Estimated by a model fitted to DFT

When I4/mmm TiH2(101) on Im-3m K(110) is calculated with surrogate r²SCAN+rVV10, the work of separation W_sep is 0.6 J/m^2.